compound & space group & method & result \\
\hline
Y$_3$Ru$_4$Al$_{12}$ & R3m, rhombohedral & ML-r²SCAN & reflectance (λ = 450 nm) 46.4 % \\
Hf$_2$MgSc$_5$Mn$_2$Ge$_6$ & P4mm, tetragonal & ML-r²SCAN & ρ$_{0λ}$ along the best axis 27.9 ×10⁻¹⁶ Ω m² \\
MnCr$_4$Ga & F$\bar{4}$3m, cubic & ML-r²SCAN & imaginary dielectric function ε$_2$ (interband only) at 3 eV 21.9 \\
DyTa$_3$O$_9$ & Pnma, orthorhombic & ML-r²SCAN & m$_{dh}$* 3.42 m_e \\